Surrogate-model predictions

## YPt$_3$(110) [Pm$\bar{3}$m] on a MoB$_2$(10$\bar{1}$4) [R$\bar{3}$m] substrate
ML-r²SCAN+rVV10 results
W$_{sep}$: 4.2 J/m^2

## Cr$_3$C(011) [Pnma] on a PdCu$_3$(100) [Pm$\bar{3}$m] substrate
ML-r²SCAN+rVV10 results
W$_{sep}$: 4 J/m^2

## YCu$_5$(10$\bar{1}$0) [P6/mmm] on a Hf(10$\bar{1}$1) [P6$_3$/mmc] substrate
ML-r²SCAN+rVV10 results
W$_{sep}$: 3.4 J/m^2

## TiSe(10$\bar{1}$0) [P6$_3$/mmc] on a LiGa(100) [Fd$\bar{3}$m] substrate
ML-r²SCAN+rVV10 results
W$_{sep}$: 1.1 J/m^2

## ScPd$_3$(111) [Pm$\bar{3}$m] on a NbRh$_3$(111) [Pm$\bar{3}$m] substrate
ML-r²SCAN+rVV10 results
W$_{sep}$: 4.7 J/m^2

## LaBi(100) [Fm$\bar{3}$m] on a HfIr$_3$(111) [Pm$\bar{3}$m] substrate
ML-r²SCAN+rVV10 results
W$_{sep}$: 2.6 J/m^2

## Pbcn Rh2O3(010) on I-4 ZnGa2S4(100)
ML-r²SCAN+rVV10 results
W$_{sep}$: 1.2 J/m^2

## Pnnm Zr2Se(010) on R-3m GaGeTe(0001)
ML-r²SCAN+rVV10 results
remark: this method failed a lab check: work of separation
W$_{sep}$: 1.3 J/m^2

## MgO(100) [Fm$\bar{3}$m] on a RbBr(100) [Fm$\bar{3}$m] substrate
ML-r²SCAN+rVV10 results
W$_{sep}$: 0.3 J/m^2

## TiB$_2$(0001) [P6/mmm] on a CuGaSe$_2$(110) [I$\bar{4}$2d] substrate
ML-r²SCAN+rVV10 results
remark: this method failed a lab check: work of separation
W$_{sep}$: 3.1 J/m^2

## V$_8$N(100) [P4$_2$/mnm] on a RbDyO$_2$(0001) [R$\bar{3}$m] substrate
ML-r²SCAN+rVV10 results
remark: this method failed a lab check: work of separation
W$_{sep}$: 0.5 J/m^2

## Mo$_5$Ge$_3$(110) [I4/mcm] on a TiSi$_2$(010) [Fddd] substrate
ML-r²SCAN+rVV10 results
W$_{sep}$: 3.7 J/m^2